Approximate values from a learned model for materials that may not exist.

ML-r²SCAN gives YAg₃Al₂ (space group Cmmm) an interband ε2 at 5 eV of 6.27.

ML-r²SCAN predicts that CaY₁₃Al₂Sn₆Pt₄ (space group P3m1) has an interband ε2 at 0.5 eV of 36.3.